# Properties predicted by machine learning

Calculations on tetragonal TaVSbSe6 (P4mm, No. 99) with ML-r²SCAN+rVV10 yield a density of 6.42 g/cm³.